EuP3Zn3 -> ML-estimated band gap: 0.89 electron volts
Typical ML-estimated high-frequency permittivity of Ca2F8Ti: 2.37
The ML-estimated band-gap energy of Tl2VAgS4 (room temperature) is 1.0 electron-volts.
Similarly, the ML-estimated Vickers hardness H_V of Ta0.36Mn2.64 is 9.0 GPa.
The ML-estimated thermal conductivity of Y0.35Zr0.65O1.926 (Fm-3m) is usually quoted as 3.82 W/(m K).
The ML-estimated Debye temperature of LaV0.07Cr0.93Ge3 at room temperature is 255 K.
In BTi3 the ML-estimated bulk modulus is 143 GPa at room temperature.
The accepted ML-estimated formation enthalpy per atom of CuF4Li2 is -2.59 eV/atom.
Furthermore, As2Cs2Ge3S10 exhibits an ML-estimated band gap of 2.59 eV.
Note that the room-temperature ML-estimated transverse velocity of YP1.37Al0.63 is 3.60 km/s.
The ML-estimated a-axis lattice constant of Mg5Ti [P-62m] equals 7.9 Å.